ML-r²SCAN with HSE06 band edges predicts that a silicon dopant on an aluminum site in aluminum nitride [P42/mnm] (in the growth regime where the defect forms most readily) (remark: further charges may be stable) has an E_form at the VBM (q = +2) of -3.08 eV.
ML-r²SCAN with HSE06 band edges predicts that a lithium dopant on a strontium site in SrHfN2 (strontium hafnium nitride) [R-3m] (in the growth regime where the defect forms most readily) (remark: further charges may be stable) has an E_form at the VBM (q = +2) of 1.34 eV.
ML-r²SCAN with HSE06 band edges gives antisite phosphorus on the indium sublattice in InGaP2 (indium gallium phosphide) [I-42d] (in the growth regime where the defect forms most readily) (remark: further charges may be stable) an E_form at the VBM (q = +2) of 0.05 eV.
ML-r²SCAN with HSE06 band edges gives a native indium interstitial in In3BiF12 (indium bismuth fluoride) [I-4] (in the growth regime where the defect forms most readily) (remark: further charges may be stable) an E_form at the VBM (q = +2) of -4.26 eV.
ML-r²SCAN with HSE06 band edges predicts that a germanium-site vacancy in Cu2 Ge1 S2 Se2 Zn1 [Pmn21] (in the growth regime where the defect forms most readily) (remark: further charges may be stable) has an E_form at the VBM (q = +2) of 3.07 eV.
ML-r²SCAN with HSE06 band edges gives antisite selenium on the cesium sublattice in Cs2ZnZrSe4 (cesium zinc zirconium selenide) [Fddd] (in the growth regime where the defect forms most readily) (remark: further charges may be stable) an E_form at the VBM (q = +2) of 0.72 eV.
ML-r²SCAN with HSE06 band edges gives C on O's site in RbZn2(HPO4)(PO4) [P-1] (in the growth that favours it most) (remark: further charges may be stable) an E_form at the VBM (q = +2) of 1.15 eV.
ML-r²SCAN+rVV10 with HSE06 band edges predicts that a selenium-site vacancy in P2 Se6 Si2 [P21/c] (in the growth regime where the defect forms most readily) (remark: further charges may be stable) has an E_form at the VBM (q = +2) of 0.84 eV.
ML-r²SCAN with HSE06 band edges gives a vanadium dopant on a niobium site in niobium oxynitride [C2/m] (in the growth regime where the defect forms most readily) (remark: further charges may be stable) an E_form at the VBM (q = +2) of -0.26 eV.
ML-r²SCAN with HSE06 band edges gives an oxygen-site vacancy in Hf1 O7 Pb1 Si2 [C2] (in the growth regime where the defect forms most readily) (remark: further charges may be stable) an E_form at the VBM (q = +2) of -2.37 eV.
ML-r²SCAN with HSE06 band edges gives a strontium-site vacancy in B6 Ca6 Hf1 O18 Sr1 [R-3] (in the growth regime where the defect forms most readily) (remark: further charges may be stable) an E_form at the VBM (q = +2) of 3.45 eV.
ML-r²SCAN with HSE06 band edges predicts that an ytterbium dopant on a lithium site in LiBeP (lithium beryllium phosphide) [P4/nmm] (in the growth regime where the defect forms most readily) (remark: further charges may be stable) has an E_form at the VBM (q = +2) of 0.26 eV.
ML-r²SCAN with HSE06 band edges predicts that a nitrogen dopant on an oxygen site in lithium orthotantalate [C2/c] (in the growth regime where the defect forms most readily) (remark: further charges may be stable) has an E_form at the VBM (q = +2) of -0.84 eV.
ML-r²SCAN with HSE06 band edges predicts that an oxygen-site vacancy in lutetium tantalate [C2/c] (in the growth regime where the defect forms most readily) (remark: further charges may be stable) has an E_form at the VBM (q = +2) of -5.73 eV.
ML-r²SCAN with HSE06 band edges predicts that a scandium-site vacancy in Sc6WS12 (scandium tungsten sulfide) [R-3] (in the growth regime where the defect forms most readily) (remark: further charges may be stable) has an E_form at the VBM (q = +2) of 0.76 eV.
ML-r²SCAN with HSE06 band edges gives a barium dopant on a zinc site in ZnMgS2 (zinc magnesium sulfide) [I-42d] (in the growth regime where the defect forms most readily) (remark: further charges may be stable) an E_form at the VBM (q = +2) of 1.92 eV.
ML-r²SCAN with HSE06 band edges gives a nitrogen dopant on a sulfur site in MgY2S4 (magnesium yttrium sulfide) [Pnma] (in the growth regime where the defect forms most readily) (remark: further charges may be stable) an E_form at the VBM (q = +2) of 1.67 eV.
ML-r²SCAN with HSE06 band edges predicts that a chromium dopant on a zinc site in zinc silicon phosphide [I-42d] (in the growth regime where the defect forms most readily) (remark: further charges may be stable) has an E_form at the VBM (q = +2) of 0.38 eV.
ML-r²SCAN with HSE06 band edges gives a native lanthanum interstitial in La3AlO6 (lanthanum aluminum oxide) [Cmc21] (in the growth regime where the defect forms most readily) (remark: further charges may be stable) an E_form at the VBM (q = +2) of -3.16 eV.
ML-r²SCAN with HSE06 band edges predicts that a scandium dopant on a zirconium site in zirconia [P42/nmc] (in the growth regime where the defect forms most readily) (remark: further charges may be stable) has an E_form at the VBM (q = +2) of -0.83 eV.
ML-r²SCAN with HSE06 band edges gives Zn on Cd's site in CdZn3S4 [I-42m] (in the growth that favours it most) (remark: further charges may be stable) an E_form at the VBM (q = +2) of 0.75 eV.
ML-r²SCAN with HSE06 band edges predicts that a cobalt dopant on a zirconium site in La4Zr3O12 (lanthanum zirconium oxide) [P1] (in the growth regime where the defect forms most readily) (remark: further charges may be stable) has an E_form at the VBM (q = +2) of -0.60 eV.
ML-r²SCAN with HSE06 band edges predicts that an oxygen-site vacancy in Ge3 O8 Zr1 [I-42m] (in the growth regime where the defect forms most readily) (remark: further charges may be stable) has an E_form at the VBM (q = +2) of -4.37 eV.
ML-r²SCAN with HSE06 band edges gives a nitrogen dopant on an oxygen site in zincospiroffite (Zn2Te3O8) (in the growth regime where the defect forms most readily) (remark: further charges may be stable) an E_form at the VBM (q = +2) of 1.30 eV.